# A fitted model's guesses for materials that may not exist (not calculations)

## GaSb/Zn0.5Cd0.5Se0.5625Te0.4375 heterojunction on InP(001)
ML-HSE06 + spin-orbit coupling results
remark: this method failed a lab check
electron barrier from the first layer into the second: -0.40 eV

## GaAsSb (Sb content 93.75%)/Al0.125Ga0.875As0.5625Sb0.4375 heterojunction on GaAs(001)
ML-HSE06 + spin-orbit coupling results
remark: this method failed a lab check
electron barrier from the first layer into the second: 0.06 eV

## SiGe (Ge content 6.25%)/SiSn (Sn content 6.25%) heterojunction on Si0.5Ge0.5(110)
ML-HSE06 + spin-orbit coupling results
remark: this method failed a lab check
electron barrier from the first layer into the second: 0.03 eV

## InAsP (P content 75%)/ZnSeTe (Te content 37.5%) heterojunction on Zn0.6875Mg0.3125Se(001)
ML-HSE06 + spin-orbit coupling results
remark: this method failed a lab check
electron barrier from the first layer into the second: 0.64 eV

## Al0.6875Ga0.3125As0.25P0.625Sb0.125/AlAs heterojunction on AlP(110)
ML-HSE06 + spin-orbit coupling results
remark: this method failed a lab check
electron barrier from the first layer into the second: -0.09 eV

## SiGe (Ge content 59.375%)/Si heterojunction on Si0.95Ge0.05(001)
ML-HSE06 + spin-orbit coupling results
remark: this method failed a lab check
electron barrier from the first layer into the second: -0.24 eV

## AlAs0.0625P0.9375/In0.6875Al0.3125As0.75P0.25 on GaAs0.1875P0.8125(001)
ML-HSE06 + spin-orbit coupling results
remark: this method failed a lab check
electron barrier from the first layer into the second: 0.10 eV

## In0.6875Ga0.3125As0.625P0.375/Al0.4375Ga0.5625As0.25Sb0.75 heterojunction on InP(001)
ML-HSE06 + spin-orbit coupling results
remark: this method failed a lab check
electron barrier from the first layer into the second: 0.91 eV

## GaAsP (P content 87.5%)/In0.3125Al0.6875As0.4375P0.5625 heterojunction on InP(110)
ML-HSE06 + spin-orbit coupling results
remark: this method failed a lab check
electron barrier from the first layer into the second: 0.45 eV

## Si/Si0.65625Ge0.25Sn0.09375 heterojunction on Si(001)
ML-HSE06 + spin-orbit coupling results
remark: this method failed a lab check
electron barrier from the first layer into the second: 0.05 eV

## SiGe (Ge content 71.875%)/SiGe (Ge content 12.5%) heterojunction on Ge(110)
ML-HSE06 + spin-orbit coupling results
remark: this method failed a lab check
electron barrier from the first layer into the second: -0.37 eV

## In0.0625Ga0.9375P0.9375Sb0.0625/Al0.8125Ga0.1875As0.5P0.5 heterojunction on GaAs(001)
ML-HSE06 + spin-orbit coupling results
remark: this method failed a lab check
electron barrier from the first layer into the second: -0.16 eV